Estimates for ideal, clean interfaces

1. dicobalt silicide (101) [Pnma] covered by platinum silicide (101) [Pnma]: estimated r2SCAN+rVV10 ideal work of separation (W_sep) 4.28 J/m^2
2. rubidium bromide (110) [Fm-3m] covered by Ca4Sb2O(001) [I4/mmm]: estimated r2SCAN+rVV10 ideal work of separation (W_sep) 0.31 J/m^2
3. C-terminated antiperovskite-type Ti3AlC(111) with a palladium(001) overlayer: estimated r2SCAN+rVV10 (remark: this method has passed no lab check, and failed one on pairs that react) separation work 4.54 J/m^2
4. neodymium oxyselenide (0001) [P-3m1] covered by YGe3(001) [Cmcm]: estimated r2SCAN+rVV10 (remark: this method failed a lab check: work of separation) ideal work of separation (W_sep) 1.17 J/m^2
5. LaGa2(10-11) [P6/mmm] covered by trimolybdenum silicide (111) [Pm-3n]: estimated r2SCAN+rVV10 ideal work of separation (W_sep) 2.9 J/m^2
6. ErMg(100) [Pm-3m] covered by FeNi3(110) [Pm-3m]: estimated r2SCAN+rVV10 ideal work of separation (W_sep) 3.57 J/m^2
7. Pt3Sn(111) on Pb-ended PbTiO3(100) (tetragonal perovskite structure): estimated r2SCAN+rVV10 (remark: this method failed a lab check: a work of adhesion's change between two substrates) separation work 0.85 J/m^2
8. MgPd(100) [Pm-3m] covered by platinum(111) [Fm-3m]: estimated r2SCAN+rVV10 ideal work of separation (W_sep) 3.74 J/m^2